Estimates, from a fitted model

Columns: ML-estimated formation enthalpy [eV per atom]; ML-estimated average atomic volume [Å^3]; ML-estimated fusion temperature [K]; ML-estimated rigidity [GPa]; ML-estimated bulk modulus B [GPa]
Yb2SF4 [No. 166] is -3.8 14.09 1580 43.3 90
Fe1.8Ni0.2P2S6 is -0.48 19.65 1063 19.4 32.4
Sm3Fe2Cu2ClO8 is -2.5 13.81 1709 44.2 125
Cr4Nb2O11 is -2.6 10.43 2245 108 193
KLaSbF9 is -3.2 16.19 856 15.0 29.3
MgAs is -0.59 21.7 1315 31.1 54
SrHSbO4 is -2.1 12.83 1420 39.4 82
Ta3Te2 is -0.32 22.2 1961 31.5 60
MgZr2IN3 is -1.6 16.18 1967 52 94
PrNbO4 is -3.4 13.57 1984 51 132
BiI2Li5Se3 is -1.1 24.6 1006 13.7 25.3
IrI3 is -0.22 32.2 829 13.0 22.8
Fe3Cl7 is -1.2 22.5 812 12.2 22.0
Rb2KErCl6 is -2.5 32.6 1069 9.0 17.8
GePb is 0.15 30.6 592 21.1 48.1
Sr3Gd2Al2Fe6O18 is -2.7 11.67 1808 74 161
YO4 is -2.0 12.49 1192 38.0 96
Ba2FeAlO5 is -2.9 15.30 1910 46.4 100
SrSb2O4 is -2.0 18.28 1114 18.3 30.8
LaTb2Br9 is -2.2 30.3 951 12.2 28.8
Pd0.54Sc2.46O4 is -3.4 11.52 2148 72 172
Yb4P3 is -1.4 23.5 1897 38.1 76
TeCl2 [No. 47] is -0.50 29.8 486 8.5 15.2
BaMgS2 is -2.1 25.4 1766 28.2 51
Zn11Au2 is -0.15 15.29 825 39.8 98
TaSiO4 is -3.1 10.56 1894 114 215
CaO2 is -2.3 12.15 1671 56 109
Y6MnSn2S14 is -1.8 21.6 1539 31.7 68
PdNi2F6 is -2.1 11.91 1307 36.5 105
Cs2SeF6 is -2.4 20.4 691 6.6 14.1
Rb3MnBr5 is -1.8 36.1 772 7.1 14.5
rhombohedral ErOF is -4.2 12.74 2374 74 146